{"formula": "monoclinic BaCs8O9Ti2", "sg": "#4", "xc": "ML-r2SCAN", "electron effective mass [electron masses]": 0.56}
{"formula": "Sc2SbN3", "sg": "Cmc21", "xc": "ML-HSE06 with spin-orbit coupling where it matters, over all directions", "electron effective mass [electron masses]": 0.59}
{"formula": "monoclinic CdClH8MoN6O3", "sg": "#15", "xc": "ML-r²SCAN+rVV10", "electron effective mass [electron masses]": 13.2}
{"formula": "hexagonal K3LaO7Si2", "sg": "#194", "xc": "ML-r2SCAN", "electron effective mass [electron masses]": 0.60}
{"formula": "monoclinic Cd2O6ScV", "sg": "#14", "xc": "ML-r2SCAN", "electron effective mass [electron masses]": 1.13}
{"formula": "orthorhombic Al2KO6Sb", "sg": "#31", "xc": "ML-r2SCAN", "electron effective mass [electron masses]": 0.47}
{"formula": "orthorhombic C3Rb2", "sg": "#70", "xc": "ML-r²SCAN+rVV10", "electron effective mass [electron masses]": 0.78}
{"formula": "Ca2Er2CoNi3O9", "sg": "Pnma", "xc": "ML-r²SCAN+U", "electron effective mass [electron masses]": 5.2}
{"formula": "tetragonal Ca2Cs3H7", "sg": "#139", "xc": "ML-r2SCAN", "electron effective mass [electron masses]": 0.70}
{"formula": "monoclinic Ca8Ge7O24V", "sg": "#4", "xc": "ML-r2SCAN", "electron effective mass [electron masses]": 7.5}
{"formula": "cubic CaCdCl6Cs2", "sg": "#225", "xc": "ML-r²SCAN+rVV10", "electron effective mass [electron masses]": 0.45}
{"formula": "cubic Ag3NbPo4", "sg": "#215", "xc": "ML-r²SCAN+rVV10", "electron effective mass [electron masses]": 1.35}
{"formula": "tetragonal Ba3Cl4F4Pb", "sg": "#99", "xc": "ML-r²SCAN+rVV10", "electron effective mass [electron masses]": 0.79}
{"formula": "CaLaP7O20", "sg": "C2/c", "xc": "ML-r2SCAN", "electron effective mass [electron masses]": 11.4}
{"formula": "Cd4Ni3O10", "sg": "P21/c", "xc": "ML-r2SCAN", "electron effective mass [electron masses]": 1.96}
{"formula": "tetragonal Be2K2Na4O5", "sg": "#136", "xc": "ML-r2SCAN", "electron effective mass [electron masses]": 0.47}
{"formula": "CuMg4V2O10", "sg": "C2", "xc": "ML-r2SCAN", "electron effective mass [electron masses]": 16.6}
{"formula": "K2LiRhCl6", "sg": "P-3m1", "xc": "ML-r²SCAN+rVV10", "electron effective mass [electron masses]": 1.55}
{"formula": "trigonal titanium(II) bromide", "sg": "#164", "xc": "ML-r²SCAN+U+rVV10", "electron effective mass [electron masses]": 5.6}
{"formula": "monoclinic BaCa2Cl8Mn", "sg": "#10", "xc": "ML-r²SCAN+U+rVV10", "electron effective mass [electron masses]": 3.6}
{"formula": "cubic Al4CoO8Zn", "sg": "#216", "xc": "ML-r²SCAN+U", "electron effective mass [electron masses]": 1.28}
{"formula": "monoclinic C7H4N2O2S", "sg": "#4", "xc": "ML-r²SCAN+rVV10", "electron effective mass [electron masses]": 6.4}
{"formula": "tetragonal F6Li2Pd", "sg": "#136", "xc": "ML-r²SCAN+U", "electron effective mass [electron masses]": 3.7}
{"formula": "Na4MnNbO6", "sg": "P-1", "xc": "ML-r²SCAN+U", "electron effective mass [electron masses]": 4.3}